Estimated by a model fitted to DFT

crystal	symmetry	case	theory	result
β-Ga2O3	-	Be_i-Ga_i pair	ML-HSE06	charge-neutral pair binding energy 0.72 eV
zinc-blende CdTe	-	I on Te's site next to P on Cd's site	estimated HSE06	binding energy (positive if they attract) (Fermi level at mid-gap) 0.04 eV
β-Si3N4	-	substitutional Nb on the Si site as a nearest neighbour of an extra Na atom between lattice sites	ML-estimated HSE06	reaction energy gain for Nb_Si(0) + Na_i(+1) → Nb_Si–Na_i(+1) 0.37 eV
wurtzite GaN	-	nearest-neighbor pair of a Be interstitial and a Be atom at an interstitial site	ML-HSE06	Fermi-level-dependent binding energy at mid-gap -1.53 eV
zircon-type HfSiO4	-	Mn_Hf-Si_Hf pair	ML-HSE06	binding energy (positive if they attract) (Mn_Hf(-2) + Si_Hf(0) → Mn_Hf–Si_Hf(-2)) 0.39 eV
wurtzite ZnO	-	In on Zn's site next to interstitial Cu	surrogate HSE06	binding energy (positive if they attract) (In_Zn(+1) + Cu_i(+1) → In_Zn–Cu_i(+2)) -0.49 eV
bulk 2H-MoS2	-	Sn-on-Mo substitution immediately neighbouring a vacant S site	estimated HSE06	binding energy when E_F lies at mid-gap 0.81 eV
monoclinic ZrO2	-	extra, interstitial O atom beside interstitial Fe	surrogate HSE06	pair binding energy (Fe_i(+3) + O_i(0) → Fe_i–O_i(+3)) 0.24 eV
4H-SiC	P63mc	Sc on Si's site next to Se on C's site	ML-estimated HSE06	binding energy (positive if they attract) (Sc_Si(-1) + Se_C(+1) → Sc_Si–Se_C(0)) 1.01 eV
diamond	-	N on the C sublattice immediately neighbouring Cl occupying one C site	ML-predicted HSE06	energy lowering upon pairing, Cl_C(0) + N_C(-1) → Cl_C–N_C(-1) 4.03 eV
hexagonal BN	-	nearest-neighbour configuration of the Re-on-B substitution and a single Si atom replacing B	ML-predicted HSE06	binding energy (positive if they attract) (Re_B(+2) + Si_B(+1) → Re_B–Si_B(+3)) -1.62 eV
zinc-blende InP	-	one S atom in place of a host P atom immediately neighbouring one Re atom in place of a host In atom	ML-HSE06	binding energy (positive if they attract) (Fermi level at mid-gap) -0.1 eV
quartz (SiO2)	P3221	Cu_i interstitial paired with interstitial F	ML-HSE06	binding energy associated with Cu_i(-1) + F_i(-1) → Cu_i–F_i(-2) -0.33 eV
rutile GeO2	-	Sr occupying one Ge site with a single C interstitial as its nearest neighbour	ML-HSE06	complex binding energy for total charge 0 2.45 eV
orthorhombic Si2N2O	-	complex of substitutional oxygen on the nitrogen sublattice and a S_N substitution	estimated HSE06	binding energy (attraction positive) for O_N(-1) + S_N(-1) → O_N–S_N(-2) 0.61 eV
bixbyite In2O3	Ia-3	complex of As in place of one O atom and Ca in place of one In atom	surrogate HSE06	binding energy of the neutral pair 2.06 eV